Within ML-r2SCAN with HSE06 band edges, 3C-SiC(110) contacted by Tl (remark: this method failed a lab check) is found to have a Schottky barrier to the conduction band of 0.64 eV.
Within ML-r2SCAN with HSE06 band edges, In2AsP(110) contacted by VSn2 (remark: this method failed a lab check) is found to have a Schottky barrier to the conduction band of 0.02 eV.
CdS(0001) contacted by HfC was studied in ML-r2SCAN with HSE06 band edges (remark: this method failed a lab check), where its Schottky barrier to the conduction band equals 0.00 eV.
Within ML-r2SCAN with HSE06 band edges, TaPt2 on BeTe(110) (remark: this method failed a lab check) is found to have a Schottky barrier to the conduction band of 1.82 eV.